crystal	space group	system	method	remark	result
Ca₃Hf₃MgO₁₂Zr	P4₁, tetragonal	at 300 K	ML-r²SCAN+U	-	κ_lat without phonon-isotope scattering 2.82 W/(m·K)
Ag₂BaCl₆	Immm, orthorhombic	-	ML-r²SCAN+rVV10	-	predicted E_gap 0.00 eV
hexagonal MoS₂(0001)/Ba₂MgWO₆(100) junction	-	-	ML-r²SCAN+rVV10 with HSE06 band edges	-	valence band offset of MoS₂ with respect to Ba₂MgWO₆ 0.95 eV
As₈S₃	R32, rhombohedral	antisite S on the As sublattice (S_As)	ML-DD-RSH-CAM	further charges may be stable	acceptor ionization energy (0/-1) 1.27 eV
Sr2MnUO6	P21/c	(012) surface, from the bulk band edges	ML-DFT-HSE06	-	ionization potential 5.37 eV
a-S₆₄Li₁₉Ga₁₇	-	-	ML-DFT-r2SCAN	a learned potential made the glass	total dielectric constant (electronic + ionic) 9.3
Al₂S₆Zn₃	R3, rhombohedral	-	ML-DFT-HSE06	-	predicted E_gap 3.76 eV
B₆BaNi₁₂	R3̄m, rhombohedral	-	ML-DFT-r2SCAN	without LO-TO splitting	top zone-centre optical mode 626 cm⁻¹
Ce₃K₄S₈Y	R3̄m, rhombohedral	-	ML-r²SCAN+rVV10	-	electron effective mass m* 1.28 m₀
Rh2V3O8	Cmce	(021) surface	ML-DFT-r2SCAN	-	surface energy per unit area 1.22 J/m^2
AlHf₂NSi₂Ti₃	C2/c, monoclinic	-	ML-DFT-r2SCAN	-	shear modulus of elasticity 106 GPa
BrCs₂I₃Pd	Amm2, orthorhombic	-	ML-r²SCAN+rVV10	-	hole effective mass mh* 2.69 m₀